Learned estimates of DFT results for known or invented materials (not calculations)

orthorhombic Cl1 Pt1 Se1(001) slab [Pmmn, #59] | ML-DFT (r2SCAN) | work function φ 6.0 eV
orthorhombic SrSnO3 (strontium stannate) [Pnma, #62], phosphorus-on-tin substitution (P_Sn) | ML-hybrid DFT (HSE06) (remark: further charges may be stable) | ε(0/+) − Ev 3.6 eV
tetragonal Fe11 O16 [I-42d, #122] | ML-r2SCAN+U | electron effective mass 2.6 m₀
triclinic Ba1 O7 Te3 [P-1, #2], neutral vacancy on the barium sublattice (V_Ba), Ba-rich | ML-DFT (r2SCAN) | formation enthalpy 9.8 eV